# ML estimates for materials that may not exist

Compound  Space group  Case  Functional  Remark  Result
orthorhombic C₁₄H₉CuN₆Zn  Ama2, No. 40  -  ML-r²SCAN+rVV10  -  E_form 0.1 eV atom⁻¹
monoclinic Al₂Te₂Se  Cc, No. 9  zinc atom occupying an aluminum lattice site (Zn_Al)  an ML model of the study of a defect (r²SCAN+rVV10, against HSE06's band edges, with one trapped carrier's self-interaction removed)  further charges may be stable  defect formation energy E_f (EF at midgap, most favorable chemical potentials) 0.2 eV
cubic SnBaO₃  Pm3̄m, No. 221  aluminum atom occupying a tin lattice site (Al_Sn)  ML-r²SCAN with HSE06 band edges  further charges may be stable  trap level Et − Ev (−/0) 1.0 eV
tetragonal Mn₄Si  I4/m, No. 87  (121) surface plane  ML-RPBE  -  hydrogen adsorption energy calculated with the RPBE functional -0.6 eV
interface between a-Y₀.₉Hf₀.₁O₁.₅₅ and monolayer WSe₂  -  -  ML-r²SCAN with hybrid band edges  a learned potential made the glass; this method failed a lab check  ΔEc (Y₀.₉Hf₀.₁O₁.₅₅ relative to WSe₂) 2.7 eV
ZrSi on top of AlGaN₂(0001̄)  -  -  ML-r²SCAN with HSE06 band edges  this method failed a lab check  n-type SBH 1.4 eV
orthorhombic ZnRa₂O₄  Pnma, No. 62  -  ML-r²SCAN+U  -  electron effective mass m* 1.4 mₑ
hexagonal Bi₄Pb₃Rh₃  P6mm, No. 183  -  ML-r²SCAN  -  intrinsic resistivity at 300 K 106 μΩ·cm
As₂₁Ge₄Se₃₅Te₄₀ glass  -  -  ML-r²SCAN+D3  a learned potential made the glass  form. energy 0.0 eV atom⁻¹
monoclinic VCoY₂N₄  C2/m, No. 12  -  ML-r²SCAN  -  predicted VBM–CBM gap 0.0 eV
monoclinic CuYS₂  C2/m, No. 12  bromine atom occupying a sulfur lattice site (Br_S)  ML-HSE06  further charges may be stable  trap level Et − Ev (0/+) 2.4 eV
cubic RbCs₃GeSi₃  P4̄3n, No. 218  (110) surface plane, from the bulk band edges  ML-HSE06  -  ionization energy 2.4 eV
Mg2Nb4Si2N  Pmm2  -  ML-r²SCAN  -  intrinsic resistivity at 300 K 48 μΩ·cm
rhombohedral CrCsTe₂  R3̄m, No. 166  -  ML-HSE06  -  predicted VBM–CBM gap 0.8 eV
amorphous SiO₂/HfO₂ with a dipole layer of Zr oxide (10.9×10¹⁴ cations/cm²)  -  -  ML-r²SCAN  a learned potential made the glass; this method failed a lab check; the HfO2 is largely crystalline  Vth change -0.09 V
interface between a-LaN and monolayer MoS₂  -  -  ML-r²SCAN with hybrid band edges  a learned potential made the glass; this method failed a lab check  ΔEc (LaN relative to MoS₂) 1.6 eV